Provenance: each value below was estimated by a machine-learned model emulating the named method, and none was calculated or measured. Some random noise has been added.

The surrogate HSE06 functional places the full dissociation energy (cost of separating the cluster into a vacancy and individual dopants, all neutral) for a single In3V defect in Ge at 3.5 eV.
As for an extra Mn atom between lattice sites with an extra Mo atom between lattice sites as its nearest neighbour in InGaAs2, the defect binding energy (pair and separate parts all uncharged, positive means bound) with surrogate HSE06 comes out at 2.50 eV.
With exchange and correlation described by surrogate HSE06, the pair binding energy (neutral charge states, negative if unbound) for a complex of the Sn-on-In substitution and Cl substituting for As at nearest-neighbour separation in In0.5Ga0.5As, with In and Ga in alternate (001) planes (the real alloy is mostly random) is 0.15 eV.
Turning to a monovacancy with two S substituted in its first shell in silicon with interstitial Ni attached, the surrogate HSE06 interstitial binding energy (relative to the existing neutral cluster and a distant neutral interstitial, positive if bound) amounts to about 1.96 eV.
Density functional theory with surrogate r2SCAN+rVV10 puts the relaxed film-substrate work of separation for Al2O3(01-12) (corundum structure) coated with Ga(010), with B at an areal density of 8.2 nm^-2 at the boundary (remark: this method failed a lab check: a work of adhesion's change between two substrates) at about 0.9 J/m2.
The surrogate HSE06 result for the incremental interstitial binding energy of the defect in silicon made by adding Ni at an interstitial site to the vacancy-dopant cluster In4V (remark: all defects neutral) is 1.3 eV.
For Be substituting for Sc paired with the H_O substitutional defect at nearest-neighbour distance in Sc2O3, the binding energy (neutral pair relative to its separate neutral parts, positive if bound) at the surrogate HSE06 level of theory is 1.2 eV.
In this work, the trap binding energy (last interstitial only, all species neutral, positive if trapped) for a vacant site bordered by one Mg in substitutional positions in Si (Fd-3m) with interstitial vanadium attached at the surrogate HSE06 level is about 2.64 eV.
Turning to one N atom in an interstitial position attached to a vacancy decorated with four Al on adjacent substitutional sites in germanium (remark: all defects neutral), the surrogate HSE06 binding energy of the added interstitial amounts to 6.6 eV.
Estimated interfacial work of separation for TiN(001) on Ti-ended 312 MAX-type Ti3SiC2(0001) with 2.1e14 C atoms per square centimetre trapped beneath the film (remark: this method has passed no lab check, and failed one on pairs that react) (surrogate r2SCAN+rVV10): about 2.5 J/m².
